ML-r²SCAN predicts that the a-HfSiO4–crystalline HfTiN2 interface (remark: a learned potential made the glass; this method failed a lab check) has an effective gate work function φ_m,eff of 3.80 eV. ML-r²SCAN predicts that the a-HfO2–Mo3Ti interface (remark: a learned potential made the glass; this method failed a lab check) has an effective gate work function φ_m,eff of 3.78 eV. ML-r²SCAN predicts that the a-HfSiO4–crystalline Tc3Mo interface, with 4.5 O/nm² at the interface (remark: a learned potential made the glass; this method failed a lab check) has an effective gate work function φ_m,eff of 4.81 eV. ML-r²SCAN gives the a-SiO2–largely disordered Al3Pt interface (remark: a learned potential made the glass; this method failed a lab check) an effective gate work function φ_m,eff of 3.86 eV. ML-r²SCAN predicts that the a-Al2O3–Pb3In interface (remark: a learned potential made the glass; this method failed a lab check) has an effective gate work function φ_m,eff of 4.03 eV. ML-r²SCAN predicts that the a-ZrO2–Y3Ba interface (remark: a learned potential made the glass; this method failed a lab check) has an effective gate work function φ_m,eff of 3.54 eV. ML-r²SCAN predicts that the a-HfO2–Zr3Ti interface (remark: a learned potential made the glass; this method failed a lab check) has an effective gate work function φ_m,eff of 3.54 eV. ML-r²SCAN gives the a-HfSiO4–crystalline MoTiC2 interface, with 7 O/nm² at the interface (remark: a learned potential made the glass; this method failed a lab check) an effective gate work function φ_m,eff of 4.65 eV. ML-r²SCAN gives the a-Al2O3–crystalline TaAlN2 interface (remark: a learned potential made the glass; this method failed a lab check) an effective gate work function φ_m,eff of 4.03 eV. ML-r²SCAN gives crystalline HfVN2 on amorphous SiO2 (remark: a learned potential made the glass; this method failed a lab check) an effective gate work function φ_m,eff of 3.28 eV. ML-r²SCAN predicts that the a-SiO2–Ir3Sc interface (remark: a learned potential made the glass; this method failed a lab check) has an effective gate work function φ_m,eff of 4.05 eV. ML-r²SCAN predicts that the a-Al2O3–crystalline Ta3Pt interface (remark: a learned potential made the glass; this method failed a lab check) has an effective gate work function φ_m,eff of 4.16 eV. ML-r²SCAN gives CoSc on amorphous HfO2 with 7 O/nm² between them (remark: a learned potential made the glass; this method failed a lab check) an effective gate work function φ_m,eff of 3.59 eV. ML-r²SCAN predicts that Au3Ba on amorphous ZrO2 (remark: a learned potential made the glass; this method failed a lab check) has an effective gate work function φ_m,eff of 3.64 eV. ML-r²SCAN predicts that the a-HfO2–largely disordered LaW interface (remark: a learned potential made the glass; this method failed a lab check) has an effective gate work function φ_m,eff of 3.33 eV. ML-r²SCAN predicts that the a-ZrO2–La3Mo interface (remark: a learned potential made the glass; this method failed a lab check) has an effective gate work function φ_m,eff of 3.57 eV. ML-r²SCAN predicts that the a-ZrO2–NiMo interface (remark: a learned potential made the glass; this method failed a lab check) has an effective gate work function φ_m,eff of 4.20 eV. ML-r²SCAN predicts that the a-Al2O3–crystalline TaC interface, with 7 O/nm² at the interface (remark: a learned potential made the glass; this method failed a lab check) has an effective gate work function φ_m,eff of 4.41 eV. ML-r²SCAN predicts that the a-ZrO2–crystalline Pt3Nb interface, with 2 O/nm² at the interface (remark: a learned potential made the glass; this method failed a lab check) has an effective gate work function φ_m,eff of 4.69 eV. ML-r²SCAN gives the a-SiO2–PdTi interface (remark: a learned potential made the glass; this method failed a lab check) an effective gate work function φ_m,eff of 4.10 eV. ML-r²SCAN predicts that crystalline Ti3YN4 on amorphous HfO2 with 2 O/nm² between them (remark: a learned potential made the glass; this method failed a lab check) has an effective gate work function φ_m,eff of 4.05 eV. ML-r²SCAN predicts that the a-ZrO2–crystalline Ca3Pd interface, with 7 O/nm² at the interface (remark: a learned potential made the glass; this method failed a lab check) has an effective gate work function φ_m,eff of 3.55 eV. ML-r²SCAN predicts that crystalline Pt3Rh on amorphous HfSiO4 with 2 O/nm² between them (remark: a learned potential made the glass; this method failed a lab check) has an effective gate work function φ_m,eff of 5.96 eV. ML-r²SCAN predicts that the a-ZrO2–Ru3Tl interface, with 2 O/nm² at the interface (remark: a learned potential made the glass; this method failed a lab check) has an effective gate work function φ_m,eff of 4.63 eV. ML-r²SCAN gives the a-Al2O3–Ni3Ti interface, with 2 O/nm² at the interface (remark: a learned potential made the glass; this method failed a lab check) an effective gate work function φ_m,eff of 4.39 eV. ML-r²SCAN predicts that crystalline Zr3MoC4 on amorphous HfSiO4 (remark: a learned potential made the glass; this method failed a lab check) has an effective gate work function φ_m,eff of 4.35 eV. ML-r²SCAN predicts that the a-HfO2–crystalline Pt3W interface (remark: a learned potential made the glass; this method failed a lab check) has an effective gate work function φ_m,eff of 4.82 eV. ML-r²SCAN gives the a-HfO2–crystalline Ta3NbC4 interface (remark: a learned potential made the glass; this method failed a lab check) an effective gate work function φ_m,eff of 3.95 eV. ML-r²SCAN predicts that the a-ZrO2–crystalline Ti3Mo interface, with 4.5 O/nm² at the interface (remark: a learned potential made the glass; this method failed a lab check) has an effective gate work function φ_m,eff of 3.60 eV. ML-r²SCAN predicts that the a-HfO2–largely disordered La3Hf interface (remark: a learned potential made the glass; this method failed a lab check) has an effective gate work function φ_m,eff of 3.33 eV. ML-r²SCAN gives the a-ZrO2–CoAl interface (remark: a learned potential made the glass; this method failed a lab check) an effective gate work function φ_m,eff of 3.90 eV. ML-r²SCAN gives the a-ZrO2–crystalline NbZrN2 interface (remark: a learned potential made the glass; this method failed a lab check) an effective gate work function φ_m,eff of 3.52 eV.